Surrogate-model predictions

Task: estimate the estimated HSE06 result for a Li–Sb defect pair (LiAl–SbAl) in alpha-aluminum oxide.
Answer: pairing energy (Fermi level in the middle of the gap, energy released on pairing) 2.12 eV

Task: estimate the ML-HSE06 result for Sn on Hf's site next to a vacancy of O in HfO2 (Pca21).
Answer: pairing energy (Sn$_{\mathrm{Hf}}^{0}$ + Vac$_{\mathrm{O}}^{0}$ -> (Sn$_{\mathrm{Hf}}$–Vac$_{\mathrm{O}}$)$^{0}$, energy released on pairing) 1.54 eV